Within ML-r2SCAN+U, CuBaAs2O7 (space group C2) is found to have an elastic constant C33 of 102 GPa.

Within ML-r2SCAN, ScFeCF2 (space group P3m1, no. 156) is found to have a ⟨ħω_LO⟩ of 63 meV.